Surrogate-model predictions

I4/mmm In(001) on P-3m1 CaMg2As2(10-11) by estimated r2SCAN+rVV10 (remark: this method failed a lab check: work of separation) => interfacial work of separation 0.66 J m⁻²
monoclinic Pt3Si(110)/bcc Cr(100) junction by estimated r2SCAN+rVV10 => interfacial work of separation 4.14 J m⁻²
P4/mbm Hf3Si2(110) on P2/c MgWO4(110) by estimated r2SCAN+rVV10 (remark: this method failed a lab check: work of separation) => interfacial work of separation 2.67 J m⁻²
hexagonal Tc(0001)/cubic Rb2O(110) junction by estimated r2SCAN+rVV10 (remark: this method failed a lab check: work of separation) => interfacial work of separation 1.31 J m⁻²
R-3m PdCoO2(01-15) on P63/mmc Ru2B3(10-12) by estimated r2SCAN+rVV10 => interfacial work of separation 4.3 J m⁻²
P-4m2 InGaSb2(100) [zincblende (110)] on P42/mnm ZnF2(110) by estimated r2SCAN+rVV10 => interfacial work of separation 0.39 J m⁻²
Cd(0001)–MoSi2(001) interface by estimated r2SCAN+rVV10 (remark: this method has passed no lab check, and failed one on pairs that react) => interfacial work of separation 1.46 J m⁻²
face-centered cubic Pd(100)/rhombohedral Cs2O(10-14) junction by estimated r2SCAN+rVV10 (remark: this method failed a lab check: work of separation) => interfacial work of separation 1.09 J m⁻²
P63/mmc AlTi4N3(0001) on P63/mmc Co(10-10) by estimated r2SCAN+rVV10 => interfacial work of separation 5.31 J m⁻²
trigonal SiO2(01-11)/orthorhombic Ag2GeO3(001) junction by estimated r2SCAN+rVV10 => interfacial work of separation 2.41 J m⁻²
body-centered cubic Mo(110)/hexagonal Pt2B(0001) junction by estimated r2SCAN+rVV10 => interfacial work of separation 5.03 J m⁻²
tetragonal Mo2N(001)/tetragonal AuI(001) junction by estimated r2SCAN+rVV10 (remark: this method failed a lab check: work of separation) => interfacial work of separation 1.02 J m⁻²
α-Ga(100)/hexagonal La(0001) junction by estimated r2SCAN+rVV10 => interfacial work of separation 2.48 J m⁻²
cubic Ta3Al2C(100)/trigonal CdAs2O6(10-12) junction by estimated r2SCAN+rVV10 (remark: this method failed a lab check: work of separation) => interfacial work of separation 2.96 J m⁻²
rhombohedral Ni3C(11-23)/hexagonal YGa2(11-20) junction by estimated r2SCAN+rVV10 => interfacial work of separation 3.37 J m⁻²
orthorhombic Nb5B6(010)/orthorhombic LiC(101) junction by estimated r2SCAN+rVV10 (remark: this method failed a lab check: work of separation) => interfacial work of separation 2.48 J m⁻²
rhombohedral LiPb(01-12)/monoclinic HfO2(10-1) junction by estimated r2SCAN+rVV10 (remark: this method failed a lab check: work of separation) => interfacial work of separation 1.25 J m⁻²
rutile-type RuO2(110)/SnSe(111) [Cmcm] junction by estimated r2SCAN+rVV10 (remark: this method failed a lab check: work of separation) => interfacial work of separation 1.29 J m⁻²
monoclinic CoGe(001)/cubic AuZn(100) junction by estimated r2SCAN+rVV10 => interfacial work of separation 3.12 J m⁻²
tetragonal Hf2Si(001)/α-Ta(100) junction by estimated r2SCAN+rVV10 => interfacial work of separation 4.75 J m⁻²
hexagonal Pm(0001)/monoclinic Nb6C5(11-1) junction by estimated r2SCAN+rVV10 => interfacial work of separation 3.22 J m⁻²
Pm-3m MgPd(100) on I4/mmm In(110) by estimated r2SCAN+rVV10 => interfacial work of separation 2.55 J m⁻²
orthorhombic ZrPtGe(001)/CsCl-type TiRe(111) junction by estimated r2SCAN+rVV10 => interfacial work of separation 4.68 J m⁻²
trigonal PtSe2(0001)/hexagonal V2AlC(0001) junction by estimated r2SCAN+rVV10 => interfacial work of separation 2.57 J m⁻²
cubic TiN(100)/trigonal CdAs2O6(10-10) junction by estimated r2SCAN+rVV10 (remark: this method failed a lab check: work of separation) => interfacial work of separation 2.6 J m⁻²
Fddd TiSi2(001) on P21/m MoTe2(001) by estimated r2SCAN+rVV10 => interfacial work of separation 0.87 J m⁻²
orthorhombic Ru4Si3(001)/hexagonal YSi2(11-20) junction by estimated r2SCAN+rVV10 => interfacial work of separation 2.88 J m⁻²
tetragonal Ni2B(101)/rhombohedral Y6WO12(01-12) junction by estimated r2SCAN+rVV10 (remark: this method failed a lab check: work of separation) => interfacial work of separation 1.4 J m⁻²
P4/mmm FePt(001) on P6/mmm YGa2(0001) by estimated r2SCAN+rVV10 => interfacial work of separation 3.63 J m⁻²
orthorhombic CuSe2(101)/cubic CsBr(110) junction by estimated r2SCAN+rVV10 (remark: this method failed a lab check: work of separation) => interfacial work of separation 0.26 J m⁻²
monoclinic MoO2(010)/α-SeO2(100) junction by estimated r2SCAN+rVV10 (remark: this method failed a lab check: work of separation) => interfacial work of separation 1.02 J m⁻²
Im-3m W(100) on F-43m ZnTe(100) by estimated r2SCAN+rVV10 (remark: this method failed a lab check: work of separation) => interfacial work of separation 2.21 J m⁻²